Approximate values: calculated results with some random noise added.

Question: For P21/c La2Si2O7(100) on P63/mmc BaAgSb(0001), what is the VBO (La<sub>2</sub>Si<sub>2</sub>O<sub>7</sub> relative to BaAgSb) in approximate r2SCAN+rVV10 with HSE06 band edges? Answer: -5.19 eV.
Approximate r2SCAN+rVV10 with HSE06 band edges | P-31m InSiTe3(0001) on P63mc InN(0001)A | VBO (InSiTe<sub>3</sub> relative to InN) | about 0.8 eV
For the MgGeP<sub>2</sub>(001)/PbS(100) heterojunction, we find the approximate r2SCAN+rVV10 with HSE06 band edges VBO (MgGeP<sub>2</sub> relative to PbS) to be 0.20 eV.
If you need the VBO (ZnRh<sub>2</sub>O<sub>4</sub> relative to CdSe) for the ZnRh<sub>2</sub>O<sub>4</sub>(110)/cubic CdSe(110) heterojunction, approximate r2SCAN+rVV10 with HSE06 band edges gives 0.26 eV.
